Approximate values from a learned model for known or invented materials (not simulated directly):

ML-r²SCAN+rVV10 with HSE06 band edges predicts that the tetragonal ZnSiAs2(100)/cubic ScN(100) heterointerface has a ΔE_v (ZnSiAs2 relative to ScN) of 0.26 eV.

ML-r²SCAN+rVV10 with HSE06 band edges gives the cubic NaF(100)/orthorhombic Ca3SiO(001) heterointerface a ΔE_v (NaF relative to Ca3SiO) of -7.25 eV.

ML-r²SCAN+rVV10 with HSE06 band edges predicts that the orthorhombic BaTiO3(010)/orthorhombic InGaN2(100) [wurtzite (11-20)] heterointerface, fit 2 has a ΔE_v (BaTiO3 relative to InGaN2) of -2.13 eV.

ML-r²SCAN+rVV10 with HSE06 band edges gives the tetragonal InGaAs2(100) [zincblende (110)]/tetragonal MgH2(100) heterointerface a ΔE_v (InGaAs2 relative to MgH2) of 2.80 eV.